Properties predicted by machine learning for materials that may not exist (not calculations).

Formula, Theory, Remark, Work of separation [J/m^2]
MgTiO₃(101̄4) with a Cr(110) overlayer, ML-r2SCAN+rVV10, this method failed a lab check, 1.81
Mg-terminated MgB₂(0001) with a Nb(110) overlayer, ML-r2SCAN+rVV10, this method failed a lab check, 3.06
B-terminated MgB₂(101̄4) with a Sb(0001) overlayer, ML-r2SCAN+rVV10, this method failed a lab check, 0.83
TaN-terminated ε-TaN-type TaN(112̄1) with a La(111) overlayer, ML-r2SCAN+rVV10, this method failed a lab check, 2.80